orthorhombic Si4H6CuS5 (Pmn2_1, No. 31) was studied in ML-r2SCAN+rVV10 and HSE06, where its largest longitudinal g equals 70 mV m/N.

trigonal VBaTeO6 (P312, No. 149) was studied in ML-r2SCAN+U and HSE06, where its largest longitudinal g equals 25 mV m/N.

Within ML-r2SCAN+U and HSE06, Ni2ScSbO6 (R3) is found to have a largest longitudinal g of 24 mV m/N.

tetragonal Sc3AgP2Se2 (P-4m2, No. 115) was studied in ML-r²SCAN, where its largest longitudinal g equals 16 mV m/N.

Within ML-r²SCAN, orthorhombic AgScSeS (Amm2, No. 38) is found to have a largest longitudinal g of 34 mV m/N.

Cu2SbAlSe3S (P1) was studied in ML-r²SCAN, where its largest longitudinal g equals 48 mV m/N.

Within ML-r2SCAN+rVV10 and r2SCAN, orthorhombic ordered Cs1.5Rb0.5Si0.125Sn0.125Ge0.75Pb (I2_12_12_1, No. 24) is found to have a largest longitudinal g of 43 mV m/N.

PbGa2O4 (Ama2) was studied in ML-r²SCAN, where its largest longitudinal g equals 64 mV m/N.

KCaAs3O9 (P-6c2) was studied in ML-r²SCAN, where its largest longitudinal g equals 14 mV m/N.

Within ML-r²SCAN, tetragonal SnCa2B2O7 (P-42_1m, No. 113) is found to have a largest longitudinal g of 9 mV m/N.

Within ML-r²SCAN, triclinic Nb2Sr6O11 (P1, No. 1) is found to have a largest longitudinal g of 13 mV m/N.

Within ML-r2SCAN+rVV10 and r2SCAN, trigonal ordered Mg0.8Cd0.2O (P3m1, No. 156) is found to have a largest longitudinal g of 181 mV m/N.